## monoclinic Sr$_2$Ir$_2$Al in C2/c
ML-r²SCAN results
Fermi-surface rms average of v$_F$: 3.73 ×10⁵ m/s

## Fd$\bar{3}$m YPt$_2$(111) deposited on F$\bar{4}$3m CdTe(110)
ML-r2SCAN+rVV10 with HSE06 band edges results
remark: this method failed a lab check
E$_F$ − E$_v$ at the interface: 1.17 eV

## hexagonal KCaV$_3$O$_9$ in P$\bar{6}$c2
ML-r²SCAN results
band-gap shift per unit pressure: 10 meV/GPa

## orthorhombic Ca$_2$Fe$_3$Ni$_5$ in Cmcm
ML-r²SCAN results
optical reflectivity R at 650 nm: 59.8 %

## Al5Mg2Ni2Ir in P4/mbm
ML-r²SCAN results
lowest of the three principal unscreened plasma energies: 3.31 eV

## Ce2ScAlZn2N6 in I-42d
ML-r²SCAN results
largest thickness-shear coupling k²: 2.1 %

## orthorhombic ZrTi$_3$ in Cmmm
ML-r²SCAN results
reflectivity at the dip: 55.1 %

## monoclinic Au$_2$Ni$_3$In$_2$ in C2/m
ML-r²SCAN results
SOC-corrected formation energy: -0.09 eV/atom

## SiSeCl2 in Pnna
ML-r2SCAN + spin-orbit coupling results
SOC-induced valence-band spin splitting: 0.00 meV

## tetragonal HfAg$_4$Zn$_5$ in P4/mmm
ML-r²SCAN results
density: 9.8 g/cm3

## monoclinic MnAgRhSeCl$_6$ in Pm
ML-r2SCAN+U+rVV10 results
smallest intraband plasma frequency: 0.32 eV

## orthorhombic LiIO$_2$F$_2$ in Cmcm
ML-r2SCAN + spin-orbit coupling results
r2SCAN band gap with spin-orbit coupling: 4.74 eV

## orthorhombic Ra$_2$OS in Pmn2$_1$
ML-r2SCAN + spin-orbit coupling results
SOC-induced valence-band spin splitting: 7.27 meV

## CuNi3F8 in P-1
ML-r2SCAN+U results
J$_s$: 0.075 T

## orthorhombic La$_2$ScPt$_2$AgIn$_3$ in Amm2
ML-r²SCAN results
optical reflectivity R at 650 nm: 58.9 %

## tetragonal NRh$_5$S$_2$ in I4/mmm
ML-r²SCAN results
Young's modulus of elasticity: 139 GPa

## GaAsSb (43.75% Sb)/AlGaAs (6.25% Al) heterojunction on GaAs(001)
ML-HSE06 + spin-orbit coupling results
predicted energy gap of Al$_{0.0625}$Ga$_{0.9375}$As: 1.35 eV

## triclinic Y$_2$InAg$_{10}$Pd$_2$F$_{23}$ in P1
ML-r²SCAN results
predicted bandgap volume deformation potential α$_V$: 1.17 eV

## F$\bar{4}$3m GaSb(110)/F$\bar{4}$3m LiZnN(110)
ML-r2SCAN+rVV10 results
minimum interfacial distance: 1.93 Å

## hexagonal Ta$_6$NiSn$_2$ in P$\bar{6}$2m
ML-r²SCAN results
spin-orbit-corrected cohesive energy E$_{coh}$: 6.24 eV/atom

## monoclinic Cu$_3$Ga$_3$Te$_4$Se$_2$ in C2, Cu-on-Ga antisite defect, in the growth that favours it most
ML-r2SCAN+rVV10 with HSE06 band edges results
remark: further charges may be stable
formation energy in the -1 charge state with the Fermi level at the valence band maximum: 1.01 eV

## triclinic Ir$_{12}$H$_{14}$N$_2$Se$_6$ in P$\bar{1}$
ML-r2SCAN + spin-orbit coupling results
conduction-electron spin splitting: 0.0 meV

## V₂Tm₂GaSe₈ in Imm2
ML-r²SCAN results
density-of-states mass of conduction electrons: 2.34 m_0

## tetragonal Al$_5$SiPdRh$_2$ in I4/mmm
ML-r²SCAN results
optical reflectivity R at 550 nm: 48.6 %

## orthorhombic Zr$_3$O$_3$N$_2$ in Cmcm, at 300 K
ML-r²SCAN results
C$_V$ per unit volume: 2.21 MJ/(m³ K)

## monoclinic AgPaF$_6$ in C2/m
ML-r2SCAN+rVV10 results
valence band DOS mass: 6.7 m_0

## tetragonal Lu$_3$Sn$_5$Au$_3$Se$_{12}$ in I$\bar{4}$c2
ML-r2SCAN+rVV10 shifted to the HSE06 gap results
n$_c$(589 nm): 4.10

## Cr5Te6Se2 in C2/m
ML-r²SCAN results
density: 6.17 g/cm3

## Ta15V3Sn7Pt5 in I4/mcm
ML-r²SCAN results
ρλ: 27.9 ×10⁻¹⁶ Ω m²

## DyNiSb in F-43m, at 300 K
ML-r²SCAN results
median mean free path (MFP) of heat-conducting phonons: 29.3 nm

## hexagonal La$_3$CdAlO$_7$ in P6$_3$, at 300 K
ML-r²SCAN results
ω at 90% κ$_{ph}$ accumulation: 143 cm-1

## rhombohedral Mg$_2$Pd$_4$InAl in R$\bar{3}$m
ML-r²SCAN results
average speed of sound: 2.61 km/s